{"formula": "Li2BaSiO4", "sg": "P6_3cm", "xc": "ML-HSE06", "predicted band gap [eV]": 6.14}
{"formula": "NiB36N36", "sg": "P3m1", "xc": "ML-r2SCAN+rVV10", "electron effective mass m* [mₑ]": 1.72}
{"formula": "solid solution of cobalt in palladium at a temperature of 800 K", "xc": "ML-r2SCAN", "GB segregation free energy [eV]": -0.17}
{"formula": "a-Si–Ta–Sc–O–N (19.1 at.% Si, 8.2 at.% Ta, 6.8 at.% Sc, 60 at.% O and 5.9 at.% N)", "xc": "ML-r2SCAN", "remark": "a learned potential made the glass", "formation energy E_f [eV atom⁻¹]": -2.87}
{"formula": "emplectite BiCuS2(100)/rhombohedral LiRhO2(10-14)", "xc": "ML-r2SCAN+rVV10", "remark": "this method failed a lab check", "work of separation W_sep [J/m2]": 1.06}
{"formula": "zinc deposited on diamond(100)", "xc": "ML-r2SCAN", "interface energy [J/m2]": 3.98}
{"formula": "Na3Fe(SO4)3", "sg": "R-3", "case": "neutral vacant O site, at the O-rich extreme", "xc": "ML-r2SCAN", "E_f [eV]": 2.71}
{"formula": "ZnGaRhO4", "sg": "Imma", "xc": "ML-r2SCAN", "modulus of rigidity [GPa]": 75}